Calculated results with some random noise added

GaAs, Te_As-O_As
functional: approximate HSE06
E_bind (O_As^• + Te_As^• → (O_As-Te_As)^••, > 0 is attractive): -0.07 eV

low quartz (SiO2), Sn_Si-Hf_Si
functional: approximate HSE06
E_bind (Hf_Si^× + Sn_Si^× + h⁺ → (Hf_Si-Sn_Si)^•, > 0 is attractive): -0.16 eV

monoclinic HfZrO4 [Pc, No. 7], La_Hf-C_O, an ordered alloy
functional: approximate HSE06
remark: the host may rearrange around C_O–La_Hf(+5); C_O–La_Hf(+5) may not be converged; the host may rearrange around C_O(+6); C_O(+6) may not be converged; the host may rearrange around La_Hf(+2)
E_bind (Fermi level at the host's own trapped hole's level, > 0 is attractive): 1.14 eV

ZnO, V_O-Cu_Zn
functional: approximate HSE06
E_bind (Cu_Zn^× + V_O^× + e⁻ → (Cu_Zn-V_O)′, > 0 is attractive): 1.05 eV

monoclinic InGaZnO4 [P2/m, No. 10], Sn_Ga-Mg_Zn, an ordered alloy
functional: approximate HSE06
E_bind (Fermi level at the conduction band minimum, > 0 is attractive): 0.13 eV

alpha-Al2O3 [R-3c], Zn on Al's site next to a vacancy of Al
functional: approximate HSE06
remark: Zn_Al–v_Al(0) can rearrange into a lower defect; Zn_Al–v_Al can rearrange into a lower defect; v_Al can rearrange into a lower defect
E_bind (neutral defects, > 0 is attractive): 0.95 eV

GaN, F_i-Fe_Ga
functional: approximate HSE06
remark: Fe_Ga–F_i can rearrange into a lower defect; F_i can rearrange into a lower defect
E_bind (Fermi level in the middle of the gap, > 0 is attractive): 0.25 eV

cubic In2O3, Sn_In-Si_In
functional: approximate HSE06
E_bind (neutral defects, > 0 is attractive): -0.2 eV

monoclinic HfO2, N_i-Ti_Hf
functional: approximate HSE06
remark: Ti_Hf–N_i(+5) may not be converged; Ti_Hf–N_i can rearrange into a lower defect; N_i can rearrange into a lower defect
E_bind (Ti_Hf^• + N_i^••• + h⁺ → (Ti_Hf-N_i)^•••••, > 0 is attractive): 1.71 eV

4H-SiC [P6_3mc, No. 186], C_i-Al_Si
functional: approximate HSE06
E_bind (Al_Si^× + C_i^•• + h⁺ → (Al_Si-C_i)^•••, > 0 is attractive): 1.42 eV

cubic diamond (C), Sn_C-O_C
functional: approximate HSE06
E_bind (O_C′ + Sn_C^× → (O_C-Sn_C)′, > 0 is attractive): 4.36 eV

zircon-type ZrSiO4, N_O-La_Zr
functional: approximate HSE06
E_bind (neutral defects, > 0 is attractive): 0.94 eV

rutile GeO2, Ga_Ge-Ga_Ge
functional: approximate HSE06
E_bind (Ga_Ge^× + Ga_Ge^× → (Ga_Ge-Ga_Ge)^×, > 0 is attractive): 0.67 eV